Q: What does ML-r²SCAN+rVV10 give for ordered CsNaTe1.5S1.5 (P1)?
A: The me* is 0.51 m₀.

Q: What does ML-r²SCAN+U give for aluminum tungstate (Al2W3O12) (R-3)?
A: The me* is 11.6 m₀.

Task: estimate the ML-r2SCAN result for Li3NpV2S6 (C2/m).
Answer: me* 9.4 m₀

Q: What does ML-r²SCAN+U give for CaMnCr2F16 (C2/m)?
A: The me* is 18.9 m₀.